Every entry in this file is a machine-learned estimate of what the listed functional would return, not a calculated or measured result. Some random noise has been added.

The table lists the estimated HSE06 pair dissociation energy (energy needed to split the neutral pair into isolated neutral defects) for the nearest-neighbour pair of an adsorbed F atom and a single F atom replacing Mo in monolayer MoTe2 as 2.20 eV.
The table lists the estimated r2SCAN interfacial work of separation for a film of Bi(0001) on LaB6(111) (calcium hexaboride structure) with 9.2 atoms/nm² of O at the interface (remark: not checked against measurements) as 0.0 J/m².
The table lists the estimated r2SCAN+rVV10 interfacial work of separation for the Zn(0001)/molybdenum disilicide-type MoSi2(110) junction incorporating B at 0.23 monolayer coverage (remark: this method has passed no lab check, and failed one on pairs that react) as about 2.2 J/m2.
Entry for the Nb(110)-on-FeB-type HfSi(210) interface carrying 1/4 ML of C (remark: this method has passed no lab check, and failed one on pairs that react): estimated r2SCAN+rVV10 relaxed separation energy per unit area = 3.8 J/m2.
In estimated HSE06, the defect-pair binding energy (all species neutral, positive for attraction) associated with the F monovacancy with a vacancy on the F sublattice as its nearest neighbour in fluorite CaF2 is -0.6 eV.
With the estimated HSE06 functional, the defect-pair binding energy (all species neutral, positive for attraction) for Mn at an interstitial site in the first coordination shell of Mg substituting for Ge in SiGe works out to 2.1 eV.
